Properties predicted by machine learning for materials that may not exist (not simulated directly):

We ran ML-HSE06 on AgAl₂AsS₂ (No. 1) and found that its estimated band gap is 2.67 eV.
We ran ML-HSE06 on C12H30ClN6AlO6 (R-3) and found that its estimated band gap is 6.34 eV.
We ran an ML model of an optimally tuned hybrid with spin-orbit coupling on zinc pyroarsenate (Zn₂As₂O₇) (No. 12) and found that its estimated band gap is 5.35 eV.
We ran ML-HSE06 on ErMn₇Cd₈In₈S₃₂ (No. 65) (remark: 4f levels left out) and found that its estimated band gap is 0.23 eV.